Compound & Symmetry & Functional & Bulk modulus [GPa] \\
\hline
Sc2LuZr4S10 & P-4m2 & ML-r²SCAN & 93 \\